At the ML-r²SCAN+rVV10 with HSE06 band edges level, a Ta2Se contact to 1L-MoS2 (remark: this method failed a lab check) shows an electron injection barrier of 0.15 eV. At the ML-r²SCAN+rVV10 with HSE06 band edges level, a cobalt(0001) contact to 1L-HfSe2 (remark: this method failed a lab check) shows an electron injection barrier of 0.20 eV.